Zn3InN in Pm-3m, (211) surface
functional: ML-r2SCAN
surface energy per unit area: 0.6 J m⁻²

Hf2BiN in P63/mmc, (10-15) surface
functional: ML-r2SCAN
surface energy per unit area: 0.9 J m⁻²

LiBeSc$_{2}$Ti$_{4}$N$_{7}$(11-20) slab in No. 160
functional: ML-r2SCAN
surface energy per unit area: 2.0 J m⁻²

PuGa3 in P63/mmc, (0001) surface
functional: ML-r2SCAN
surface energy per unit area: 1.1 J m⁻²

Ag$_{8}$Hg$_{3}$ZrSn$_{4}$Se$_{16}$(001) slab in No. 8
functional: ML-r2SCAN
surface energy per unit area: 0.2 J m⁻²

Mg$_{5}$Hf$_{3}$(11-21) slab in No. 187
functional: ML-r2SCAN+rVV10
surface energy per unit area: 1.3 J m⁻²

ZrFeIrAl(211) slab in No. 216
functional: ML-r2SCAN+rVV10
surface energy per unit area: 2.9 J m⁻²

ScTi$_{3}$As$_{2}$(01-12) slab in No. 143
functional: ML-r2SCAN
surface energy per unit area: 1.5 J m⁻²

Ca$_{2}$In$_{6}$Ga(100) slab in No. 65
functional: ML-r2SCAN
surface energy per unit area: 0.6 J m⁻²

Mn9V16O25 in C2/m, (201) surface
functional: ML-r2SCAN+U
surface energy per unit area: 1.4 J m⁻²

Hf$_{2}$N$_{2}$S(01-11) slab in No. 164
functional: ML-r2SCAN
surface energy per unit area: 1.1 J m⁻²

Ba$_{2}$As$_{2}$Te$_{3}$(01-15) slab in No. 166
functional: ML-r2SCAN+rVV10
surface energy per unit area: 0.3 J m⁻²